Estimates from a network trained on simulations for materials that may not exist.

ML-DFT-PBEsol predicts that ThTiN2 (thorium titanium nitride) (Pnma, orthorhombic) has a phonon-limited resistivity at 300 K of 55 μΩ cm. ML-r2SCAN+rVV10 predicts that the Cu (001)/KTaO3 (110) (cubic perovskite type) interface (remark: this method failed a lab check) has a work of separation of 0.92 J/m². ML-DFT (r2SCAN) predicts that the Sc-Mg-Sn compound ScMgSn3 (Pbcm, orthorhombic) has a formation energy of -0.29 eV/atom. ML-hybrid DFT (HSE06) gives a-GaO1.245N0.17 (remark: a learned potential made the glass) an estimated gap with tail states of 3.53 eV. ML-DFT (r2SCAN) gives Y2NbPt4Ge3 (P-4m2) an estimated band gap of 0.00 eV. ML-DFT (r2SCAN) gives the Co-Pt-Ga compound Co5Pt4Ga (Cmmm, orthorhombic) a formation energy of -0.19 eV/atom. ML-r2SCAN+rVV10 gives Pm-3n Nb3Au(100) on Pnma YF3(010) (remark: this method failed a lab check) a work of separation of 0.86 J/m². ML-r2SCAN, with HSE06's ε∞ predicts that ordered Ba0.25Sr0.75PbO3 (P2, monoclinic) has a static dielectric constant of 22.7. ML-DFT (r2SCAN) predicts that La3EuAl4In8Sn3 (C2/m, monoclinic) has an estimated band gap of 0.00 eV. ML-DFT (r2SCAN) gives the (011) surface of LaNb3O9 (Cmcm) (from the bulk band edges) an ionization energy of 7.28 eV. ML-DFT (r2SCAN) gives Os on CdZnTe2(001) an interface energy of 2.11 J/m². ML-DFT (r2SCAN) gives the Ir-Zn-Ga compound Ir2ZnGa2 (P4/mbm, tetragonal) a plasma frequency of 5.18 eV.